Surrogate-model predictions

tetragonal SnO, Br interstitial migration, singly positive / ML-predicted r2SCAN meta-GGA / migration barrier: 0.5 eV
monoclinic HfO2 in P21/c, Ca on Hf's site next to Mo on Hf's site / estimated HSE06 hybrid DFT / binding energy (positive if they attract) (Fermi level at the conduction band's bottom): -0.6 eV
β-Ga2O3 in C2/m, B on Ga's site next to Sc on Ga's site / estimated HSE06 hybrid DFT (remark: shallow levels aren't counted) / transition level above valence band (+1/0): 0.65 eV
GaSb, Pd interstitial migration, net charge 0 / ML-r2SCAN meta-GGA / migration barrier: 0.26 eV
α-quartz SiO<sub>2</sub>, H interstitial migration, singly positive / ML-predicted r2SCAN meta-GGA / migration barrier: 0.49 eV
4H-SiC in P6<sub>3</sub>mc, #186, P<sub>C</sub>-Te<sub>Si</sub> complex / ML-HSE06 hybrid DFT (remark: shallow levels aren't counted) / transition level above valence band (+1/0): 2.98 eV
GaN, La<sub>Ga</sub>-O<sub>i</sub> complex / ML-HSE06 hybrid DFT (remark: shallow levels aren't counted) / transition level above valence band (+2/+1): 0.1 eV
InP, As<sub>In</sub>-Cd<sub>In</sub> complex / ML-predicted HSE06 hybrid DFT (remark: shallow levels aren't counted) / transition level above valence band (0/-1): 1.18 eV
cubic ZnS, Zr<sub>Zn</sub>-H<sub>i</sub> complex / ML-HSE06 hybrid DFT (remark: shallow levels aren't counted) / transition level below conduction band (+3/+1): 2.42 eV
Si, Pd<sub>Si</sub>-F<sub>i</sub> complex / ML-HSE06 hybrid DFT (remark: shallow levels aren't counted) / transition level above valence band (+1/0): 0.62 eV
monoclinic ZrO<sub>2</sub>, Mo–vacancy pair moving on the Zr sublattice, doubly negative / ML-estimated r2SCAN meta-GGA / migration barrier: 3.09 eV
cubic In<sub>2</sub>O<sub>3</sub>, Ca<sub>In</sub>-O<sub>i</sub> complex / ML-predicted HSE06 hybrid DFT / binding energy (positive if they attract) (Fermi level at mid-gap): 0.82 eV
2H-MoS<sub>2</sub>, Ga<sub>Mo</sub>-H<sub>i</sub> complex / estimated HSE06 hybrid DFT / binding energy (positive if they attract) (Fermi level at the conduction band's bottom): 0.82 eV
ordered zincblende SiGe, Ru interstitial migration, doubly positive / estimated r2SCAN meta-GGA / migration barrier: 1.23 eV
Ge, V<sub>Ge</sub>-C<sub>i</sub> complex / surrogate HSE06 hybrid DFT (remark: shallow levels aren't counted) / transition level above valence band (0/-1): 0.32 eV
corundum (Al<sub>2</sub>O<sub>3</sub>), I<sub>O</sub>-Sb<sub>Al</sub> complex / ML-predicted HSE06 hybrid DFT / binding energy (positive if they attract) (between neutral defects): 1.9 eV
hexagonal La<sub>2</sub>O<sub>3</sub> in P-3m1, #164, F<sub>O</sub>-Zr<sub>La</sub> complex / surrogate HSE06 hybrid DFT / binding energy (positive if they attract) (F_O(+1) + Zr_La(-1) → F_O–Zr_La(0)): 0.35 eV
ZrSiO<sub>4</sub> in I4<sub>1</sub>/amd, #141, F<sub>O</sub>-Ti<sub>Si</sub> complex / ML-estimated HSE06 hybrid DFT (remark: shallow levels aren't counted) / transition level above valence band (-1/-2): 5.82 eV
rutile GeO<sub>2</sub>, Mn interstitial migration, doubly positive / estimated r2SCAN meta-GGA / migration barrier: 0.77 eV
cubic diamond (C), Ga<sub>C</sub>-H<sub>i</sub> complex / ML-predicted HSE06 hybrid DFT (remark: shallow levels aren't counted) / transition level above valence band (0/-1): 4.29 eV
C-type Y<sub>2</sub>O<sub>3</sub>, Hf<sub>Y</sub>-Mo<sub>Y</sub> complex / estimated HSE06 hybrid DFT / binding energy (positive if they attract) (Hf_Y(+1) + Mo_Y(+3) → Hf_Y–Mo_Y(+4)): -0.52 eV
CuAu-I ordered GaInAs<sub>2</sub> in P-4m2, #115, Be<sub>Ga</sub>-Hf<sub>Ga</sub> complex, ordered alloy structure / ML-HSE06 hybrid DFT / binding energy (positive if they attract) (Fermi level at the conduction band's bottom): 0.31 eV
ZnO, N<sub>i</sub>-O<sub>i</sub> complex / surrogate HSE06 hybrid DFT / binding energy (positive if they attract) (Fermi level at the conduction band's bottom): 0.43 eV
AlN, Zn<sub>Al</sub>-Zn<sub>Al</sub> complex / ML-HSE06 hybrid DFT / binding energy (positive if they attract) (Zn_Al(-1) + Zn_Al(0) → Zn_Al–Zn_Al(-1)): 0.26 eV
MgO in Fm-3m, As migration by the interstitial mechanism, rock-salt, charge +1 / ML-estimated r2SCAN meta-GGA / migration barrier: 0.76 eV
garnet Al<sub>5</sub>Y<sub>3</sub>O<sub>12</sub>, Zr interstitial migration, net charge +4 / surrogate r2SCAN meta-GGA / migration barrier: 1.62 eV
β-Si<sub>3</sub>N<sub>4</sub>, C<sub>i</sub>-H<sub>i</sub> complex / surrogate HSE06 hybrid DFT / binding energy (positive if they attract) (C_i(0) + H_i(+1) → C_i–H_i(+1)): 1.34 eV
cassiterite (SnO<sub>2</sub>), As<sub>O</sub>-Sb<sub>Sn</sub> complex / ML-predicted HSE06 hybrid DFT / binding energy (positive if they attract) (As_O(+5) + Sb_Sn(+1) → As_O–Sb_Sn(+6)): -1.36 eV
ZrHfO<sub>4</sub> in Pc, #7, B<sub>Zr</sub>-P<sub>Hf</sub> complex, ordered alloy structure / ML-predicted HSE06 hybrid DFT (remark: shallow levels aren't counted) / transition level below conduction band (+2/+1): 4.76 eV
CaF2 in Fm-3m, Br on F's site next to interstitial Cu / surrogate HSE06 hybrid DFT / binding energy (positive if they attract) (Fermi level at the conduction band's bottom): 0.56 eV
AlAs, N interstitial migration, singly positive / surrogate HSE06 hybrid DFT / migration barrier: 1.8 eV
ZnGaInO<sub>4</sub> in P2/m, #10, Na<sub>In</sub>-O<sub>i</sub> complex, ordered alloy structure / estimated HSE06 hybrid DFT / binding energy (positive if they attract) (Fermi level at the conduction band's bottom): 0.02 eV